Learned estimates of DFT results for possibly hypothetical materials (not simulated directly)

With ML-r²SCAN, we obtain for a dilute Sm solute in Ir (Fm-3m) an E<sub>sol</sub> relative to the pure solute element of 0.32 eV. Calculations on dilute-limit Zn incorporation in rhenium (Re) (P6<sub>3</sub>/mmc, hexagonal) with ML-r²SCAN yield an E<sub>sol</sub> relative to the pure solute element of 0.69 eV.